Formula; Functional; Gibbs energy of GB segregation [eV]
Rh host with In solute at T = 800 K; ML-r2SCAN; -0.52
Al host with Pd solute at T = 450 K; ML-r2SCAN; -0.39
Te in Al at 700 K; ML-r2SCAN; -1.08
Co host with Nb solute at T = 500 K; ML-r2SCAN; -0.55
Pt host with Br solute at T = 900 K; ML-r2SCAN; -0.91
Ag host with Y solute at T = 900 K; ML-r2SCAN; -0.36
Ti host with Pd solute at T = 500 K; ML-r2SCAN; -0.33
Al host with C solute at T = 500 K; ML-r2SCAN; -0.49
Tl in Cu at 900 K; ML-r2SCAN; -0.72
Pt host with Re solute at T = 850 K; ML-r2SCAN; 0.00
Zr in an hcp Co matrix (T = 750 K); ML-r2SCAN; -0.89
Ag host with Tc solute at T = 700 K; ML-r2SCAN; -0.03
N in W at 500 K; ML-r2SCAN; -2.88
Mo host with O solute at T = 850 K; ML-r2SCAN; -2.63
Ni host with Au solute at T = 550 K; ML-r2SCAN; -0.61
Te in Ni at 750 K; ML-r2SCAN; -0.92
H in Mo at 750 K; ML-r2SCAN; -0.82
K in an hcp Co matrix (T = 450 K); ML-r2SCAN; -1.76
Rh host with I solute at T = 700 K; ML-r2SCAN; -1.30
Al host with Ga solute at T = 900 K; ML-r2SCAN; -0.24
Mo host with La solute at T = 750 K; ML-r2SCAN; -2.14
La in Ag at 550 K; ML-r2SCAN; -0.94
Ni host with F solute at T = 650 K; ML-r2SCAN; -1.45
Ti host with In solute at T = 550 K; ML-r2SCAN; -0.23
Ag host with Ga solute at T = 800 K; ML-r2SCAN; -0.19
Ni host with B solute at T = 400 K; ML-r2SCAN; -1.62
Co host with Sr solute at T = 500 K; ML-r2SCAN; -2.00
Ta host with Au solute at T = 900 K; ML-r2SCAN; -0.52
Zr in Ti at 600 K; ML-r2SCAN; -0.16
Al host with B solute at T = 900 K; ML-r2SCAN; -0.75
Al host with Cl solute at T = 900 K; ML-r2SCAN; -1.38
N in Pd at 500 K; ML-r2SCAN; -0.39